Estimated by a model fitted to DFT

{"formula": "cubic MgAu(100)/TiO2(100) (P42/mnm)", "xc": "ML-predicted r²SCAN+rVV10", "remark": "this method failed a lab check: work of separation", "W_sep [J m⁻²]": 1.78}
{"formula": "hexagonal WC(11-20)/cubic NaCl(110)", "xc": "ML-predicted r²SCAN+rVV10", "remark": "this method failed a lab check: work of separation", "W_sep [J m⁻²]": 0.65}
{"formula": "tetragonal Mo2B(001)/cubic Ir2P(100)", "xc": "ML-predicted r²SCAN+rVV10", "W_sep [J m⁻²]": 6.69}
{"formula": "cubic Rh(110)/tetragonal WB(001)", "xc": "ML-predicted r²SCAN+rVV10", "W_sep [J m⁻²]": 4.76}